Surrogate-model predictions

[ML-r2SCAN+rVV10] film of zirconium silicon selenide (001) [P4/nmm] on aluminum(100) [Fm3̄m]: interfacial work of separation = 0.51 J/m²
[ML-r2SCAN+rVV10] film of Ta₅Ge₃(110) [I4/mcm] on osmium(101̄0) [P6₃/mmc]: interfacial work of separation = 5.51 J/m²
[ML-r2SCAN+rVV10] film of titanium(101̄0) [P6₃/mmc] on boron arsenate (100) [I4̄] (remark: this method failed a lab check: work of separation): interfacial work of separation = 4.08 J/m²
[ML-r2SCAN+rVV10] film of barium carbonate (100) [Pnma] on barium metasilicate (001) [P2₁2₁2₁]: interfacial work of separation = 0.7 J/m²
[ML-r2SCAN+rVV10] Pm-3m BaMoO3(100) on F-43m GaP(100) (remark: this method failed a lab check: work of separation): interfacial work of separation = 1.72 J/m²
[ML-r2SCAN+rVV10] film of erbium(101̄0) [P6₃/mmc] on TbHg(100) [Pm3̄m]: interfacial work of separation = 2.55 J/m²
[ML-r2SCAN+rVV10] film of TaNi₂(112) [I4/mmm] on Pd₃Sn(100) [Pm3̄m]: interfacial work of separation = 4.54 J/m²
[ML-r2SCAN+rVV10] film of niobium gallium carbide (0001) [P6₃/mmc] on yttrium dihydride (111) [Fm3̄m]: interfacial work of separation = 2.46 J/m²
[ML-r2SCAN+rVV10] film of thorium monoselenide (100) [Fm3̄m] on NiMnSb(110) [F4̄3m]: interfacial work of separation = 1.76 J/m²
[ML-r2SCAN+rVV10] film of VIr₃(111) [Pm3̄m] on Ir₃Si(101) [I4/mcm]: interfacial work of separation = 5.68 J/m²
[ML-r2SCAN+rVV10] film of cadmium diphosphide (100) [Pna2₁] on sodium fluoride (100) [Fm3̄m]: interfacial work of separation = 0.29 J/m²
[ML-r2SCAN+rVV10] film of Y₄C₅(100) [Pbam] on RbLuSe₂(0001) [R3̄m] (remark: this method failed a lab check: work of separation): interfacial work of separation = 0.24 J/m²